Approximate values from a learned model for materials that may not exist

With ML-r²SCAN, we obtain for a (110)-oriented surface of BaCrNaO3P (space group #12) an ionization potential of 2.9 eV.
With ML-r2SCAN+rVV10, we obtain for a (11-20)-oriented surface of barium yttrium uranium oxide (Ba3Y2UO9) (space group #164) an ionization potential of 5.3 eV.
With ML-r²SCAN, we obtain for a (1-13)-oriented surface of As2BiO6P (space group #2) an ionization potential of 6.2 eV.
With ML-r²SCAN, we obtain for a (011)-oriented surface of BiO19Sb7 (space group #7) an ionization potential of 6.9 eV.
With ML-r²SCAN, we obtain for the (01-12) surface of NdHoB2N4 (space group R32) (remark: 4f levels left out) an ionization potential of 3.3 eV.
With ML-r²SCAN, we obtain for a (001)-oriented surface of copper hafnium sulfide (Cu2HfS3) (space group #12) an ionization potential of 5.2 eV.
Calculations on a (001)-oriented surface of cesium iron fluoride (CsFeF4) (space group #123) with ML-r2SCAN+U yield an ionization potential of 5.8 eV.
Calculations on a (001)-oriented surface of As2CrNaO7 (space group #5) with ML-r2SCAN+U yield an ionization potential of 6.4 eV.
Calculations on the (011) surface of Sr2ZnWO6 (space group P21/c) with ML-r2SCAN+U yield an ionization potential of 5.3 eV.
Calculations on the (101) surface of YCuSe2 (space group Pnma) with ML-r²SCAN yield an ionization potential of 5.0 eV.
Calculations on a (001)-oriented surface of Ag2CdCsS6SiSm (space group #2) with ML-r2SCAN+rVV10 (remark: 4f levels left out) yield an ionization potential of 3.6 eV.
Calculations on the (011) surface of TlCuO (space group Cccm) with ML-r2SCAN+U yield an ionization potential of 4.3 eV.
With ML-r²SCAN, we obtain for a (100)-oriented surface of Li14Nb7O37Sb9Zn4 (space group #2) an ionization potential of 3.8 eV.
Calculations on a (11-20)-oriented surface of AlC3Ge3N (space group #156) with ML-r²SCAN yield an ionization potential of 5.2 eV.
Calculations on a (010)-oriented surface of disilicon dinitride oxide (space group #46) with ML-r²SCAN yield an ionization potential of 6.9 eV.
With ML-r²SCAN, we obtain for a (100)-oriented surface of Bi7CaLa7O32Te (space group #3) an ionization potential of 5.8 eV.
With ML-r²SCAN, we obtain for a (10-4)-oriented surface of nitrosyl fluoride (space group #11) an ionization potential of 8.1 eV.
Calculations on the (100) surface of HfCl2 (space group P-1) with ML-r2SCAN+rVV10 yield an ionization potential of 4.3 eV.
Calculations on a (11-2)-oriented surface of lanthanum beryllium zirconium oxide (La2Be2ZrO7) (space group #9) with ML-r²SCAN yield an ionization potential of 5.8 eV.
Calculations on the (111) surface of TbTaON2 (space group Pnma) with ML-r2SCAN+rVV10 (remark: 4f levels left out) yield an ionization potential of 5.0 eV.
With ML-r²SCAN, we obtain for a (0001)-oriented surface of lithium rhodium tantalum oxide (Li17RhTa18O36) (space group #164) an ionization potential of 1.8 eV.
Calculations on the (10-2) surface of Na2CuF4 (space group P21/c) with ML-r²SCAN yield an ionization potential of 5.3 eV.
Calculations on a (201)-oriented surface of As2MgO4 (space group #135) with ML-r²SCAN yield an ionization potential of 6.1 eV.
Calculations on the (100) surface of MgCdZn2S4 (space group C2/c) with ML-r²SCAN yield an ionization potential of 6.5 eV.